Surrogate-model predictions

[ML-predicted HSE06] baddeleyite-type HfO2, Mn at an interstitial site in the first coordination shell of Mg at a site normally held by Hf (remark: shallow levels aren't counted): 0/-1 level relative to the VBM = 3.38 eV
[surrogate HSE06] θ-Al2O3, Be on Al's site next to Y on Al's site: energy gain upon Be_Al(+1) + Y_Al(0) → Be_Al–Y_Al(+1) = 0.61 eV